Surrogate-model predictions for materials that may not exist (not calculations):

C32H28Ag2F2Sn2O4 (space group No. 2) by ML-r²SCAN+rVV10 → electron effective mass for density of states calculations 5.4 m_0
POF (space group Fmmm) by ML-r²SCAN+rVV10 → electron effective mass for density of states calculations 1.98 m_0
Sr5B4O10F2 (space group No. 15) by ML-r2SCAN → electron effective mass for density of states calculations 0.56 m_0
TlHgIrI6 (space group P312) by ML-r²SCAN+rVV10 → electron effective mass for density of states calculations 1.47 m_0
CoZn2TeO6 (space group No. 15) by ML-r²SCAN+U → electron effective mass for density of states calculations 0.31 m_0
Sn2ZnHgAs4 (space group No. 173) by ML-r2SCAN → electron effective mass for density of states calculations 0.048 m_0
CaCeB2O6 (space group No. 148) by ML-r2SCAN → electron effective mass for density of states calculations 44 m_0
Ti4Ge3TeO17 (space group P-1) by ML-r2SCAN → electron effective mass for density of states calculations 3.4 m_0
Mg2V2CoCu2O10 (space group P21/m) by ML-r²SCAN+U → electron effective mass for density of states calculations 10.0 m_0
Pb(N3)Cl (space group P21/m) by ML-r2SCAN → electron effective mass for density of states calculations 1.43 m_0
Cd3Zn3B4O12 (space group No. 146) by ML-r2SCAN → electron effective mass for density of states calculations 0.41 m_0
ZnKNaH4 (space group No. 63) by ML-r2SCAN → electron effective mass for density of states calculations 0.89 m_0
MgZnPt3O8 (space group R-3m) by ML-r²SCAN+U → electron effective mass for density of states calculations 2.53 m_0
C18H10Mg2CuO14 (space group No. 2) by ML-r²SCAN+rVV10 → electron effective mass for density of states calculations 15.1 m_0
LiRaN (space group Pnma) by ML-r²SCAN+rVV10 → electron effective mass for density of states calculations 0.32 m_0
K2AgF4 (space group P21/c) by ML-r2SCAN → electron effective mass for density of states calculations 16.9 m_0
NaRb3F4 (space group No. 65) by ML-r2SCAN → electron effective mass for density of states calculations 0.49 m_0
KP4O6Br (space group No. 191) by ML-r²SCAN+rVV10 → electron effective mass for density of states calculations 1.43 m_0
LaSr2SbO6 (space group No. 14) by ML-r2SCAN → electron effective mass for density of states calculations 0.75 m_0
Cu3AsSeBa3 (space group No. 8) by ML-HSE06 with spin–orbit coupling → electron effective mass for density of states calculations 1.17 m_0
Li2Na2Sm4Nb2O13 (space group C2/c) by ML-r2SCAN → electron effective mass for density of states calculations 5.6 m_0
PuNa3F7 (space group No. 8) by ML-r2SCAN → electron effective mass for density of states calculations 20.7 m_0
Ba2HF10P (space group No. 2) by ML-r²SCAN+rVV10 → electron effective mass for density of states calculations 0.65 m_0
Sn2Cr3Mn3O16 (space group No. 8) by ML-r²SCAN+U → electron effective mass for density of states calculations 7.8 m_0